Formula & Symmetry & Functional & Electronic band gap at the r2SCAN level without SOC [eV] \\
\hline
BaSnGeO5 & C2/c & ML-r²SCAN & 3.03 \\
C₁₃H₆F₅N & P1̄ & ML-r²SCAN & 2.49 \\
Ac₂S₅Sn₂ & P3̄m1 & ML-r²SCAN & 1.25 \\
Cs₃STaTe₃ & R3m & ML-r²SCAN & 1.95 \\
AuBiO₈W₂ & C2/m & ML-r²SCAN & 2.22 \\
Ba₂Li₆Sb₄Sr & P3m1 & ML-r²SCAN & 0.93 \\
Ba3CdTiWO9 & P63mc & ML-r²SCAN & 3.48 \\
CdCeNa₂O₄ & P2/m & ML-r²SCAN & 2.20 \\